Pt3Sn(111) on Ta-ended TaN(10−12) (tungsten carbide structure) / ML-r2SCAN+rVV10 (remark: this method failed a lab check) / interfacial cleavage energy 4.4 J m-2
W-terminated CuAl2-structured W2B(001) with an Au(111) overlayer / ML-r2SCAN+rVV10 (remark: this method failed a lab check) / interfacial cleavage energy 4.0 J m-2
orthorhombic perovskite-structured LaGaO3(010) with a Re(0001) overlayer / ML-r2SCAN+rVV10 (remark: this method failed a lab check) / interfacial cleavage energy 2.5 J m-2
fluorite-structured BaF2(111) with a NiAl(110) overlayer / ML-r2SCAN+rVV10 (remark: this method failed a lab check) / interfacial cleavage energy 0.6 J m-2
α-MoB-structured MoB(112) with an In(101) overlayer / ML-r2SCAN+rVV10 (remark: this method failed a lab check) / interfacial cleavage energy 2.1 J m-2
rock salt-structured CaO(001) with a TiN(001) overlayer / ML-r2SCAN+rVV10 (remark: this method failed a lab check) / interfacial cleavage energy 0.6 J m-2
Si-terminated A15-structured Mo3Si(110) with an Ag(001) overlayer / ML-r2SCAN+rVV10 (remark: this method failed a lab check) / interfacial cleavage energy 2.2 J m-2
FeSi-structured RhSi(001) with a Pd(111) overlayer / ML-r2SCAN+rVV10 (remark: this method failed a lab check) / interfacial cleavage energy 3.8 J m-2